At the ML-r²SCAN+rVV10 level, ordered GeTe₀.₈S₀.₂ (Cm) shows an estimated minimum direct energy gap of 0.5 eV.